Estimated by a model fitted to DFT

According to ML-predicted r2SCAN+rVV10, AlSb (111)B (F-43m) deposited on RbSmSe2 (0001) (R-3m) has a work of separation of 0.38 J/m².
At the ML-predicted r2SCAN+rVV10 level, NiGe (001) (Pnma) deposited on RbSmSe2 (10-11) (R-3m) (remark: this method failed a lab check: work of separation) shows a work of separation of 0.64 J/m².
At the ML-predicted r2SCAN+rVV10 level, Li3NbO4 (100) (I-43m) deposited on TiNiSn (100) (F-43m) shows a work of separation of 0.9 J/m².
According to ML-predicted r2SCAN+rVV10, PtIn2 (111) (Fm-3m) deposited on WB (001) (I4_1/amd) has a work of separation of 2.03 J/m².
According to ML-predicted r2SCAN+rVV10, K2PtCl6 (111) (Fm-3m) deposited on SrZnO2 (001) (Pnma) has a work of separation of 0.82 J/m².
At the ML-predicted r2SCAN+rVV10 level, Mo3B2 (100) (P4/mbm) deposited on Mo3Ga (100) (Pm-3n) shows a work of separation of 5.23 J/m².
According to ML-predicted r2SCAN+rVV10, P21/m TaSe3(001) on P63/mmc Os(10-11) has a work of separation of 2.43 J/m².
At the ML-predicted r2SCAN+rVV10 level, Re (10-10) (P6_3/mmc) deposited on Ti2N (110) (P4_2/mnm) shows a work of separation of 4.85 J/m².
According to ML-predicted r2SCAN+rVV10, Ba2MgWO6 (110) (Fm-3m) deposited on CuGaS2 (101) (I-42d) has a work of separation of 0.6 J/m².
At the ML-predicted r2SCAN+rVV10 level, ThRh3 (110) (Pm-3m) deposited on Ir2Si (100) (Pnma) shows a work of separation of 4.62 J/m².
At the ML-predicted r2SCAN+rVV10 level, PdS (110) (P4_2/m) deposited on YF3 (010) (Pnma) shows a work of separation of 0.33 J/m².
According to ML-predicted r2SCAN+rVV10, Zr (0001) in contact with CeO2 (111) (remark: this method failed a lab check: a work of adhesion's change between two substrates) has a work of separation of 3.42 J/m².
At the ML-predicted r2SCAN+rVV10 level, Im-3m V(100) on P-3m1 PdTe2(0001) shows a work of separation of 2.63 J/m².
According to ML-predicted r2SCAN+rVV10, Zr3GeO8 (001) (I-42m) deposited on ZnSiN2 (010) (Pna2_1) has a work of separation of 2.99 J/m².
At the ML-predicted r2SCAN+rVV10 level, RuAl(110) on MoN(10−10) (δ-MoN structure) (remark: this method has passed no lab check, and failed one on pairs that react) shows a work of separation of 3.26 J/m².
According to ML-predicted r2SCAN+rVV10, Cu3Au (111) in contact with B-terminated MgB2 (0001) (remark: this method has passed no lab check, and failed one on pairs that react) has a work of separation of 3.59 J/m².
According to ML-predicted r2SCAN+rVV10, Ni2Si (100) (Pnma) deposited on BN (110) (F-43m) (remark: this method failed a lab check: work of separation) has a work of separation of 1.88 J/m².
At the ML-predicted r2SCAN+rVV10 level, W2C (101) (Pbcn) deposited on NiS (11-20) (R3m) shows a work of separation of 3.11 J/m².
According to ML-predicted r2SCAN+rVV10, Yb (111) (Fm-3m) deposited on TaP (103) (I4_1md) has a work of separation of 2.35 J/m².
At the ML-predicted r2SCAN+rVV10 level, Pd3B (001) (Pnma) deposited on SrBi2O4 (100) (C2/m) (remark: this method failed a lab check: work of separation) shows a work of separation of 0.72 J/m².
According to ML-predicted r2SCAN+rVV10, Zr (10-10) (P6_3/mmc) deposited on CoSn2 (101) (I4/mcm) has a work of separation of 2.92 J/m².
According to ML-predicted r2SCAN+rVV10, TiGa3 (001) (I4/mmm) deposited on Nb (110) (Im-3m) has a work of separation of 4.08 J/m².
At the ML-predicted r2SCAN+rVV10 level, Pm-3m TbMg(100) on P6/mmm YCo5(10-10) shows a work of separation of 3.54 J/m².
According to ML-predicted r2SCAN+rVV10, WB2 (0001) (P6_3/mmc) deposited on Ge2As2Te5 (0001) (P-3m1) (remark: this method failed a lab check: work of separation) has a work of separation of 2.17 J/m².